Surrogate-model predictions

We ran surrogate HSE06 on the Cu_Y-V_O complex in C-type Y2O3 (remark: shallow levels aren't counted) and found that its transition level above valence band (+1/0) is 1.96 eV.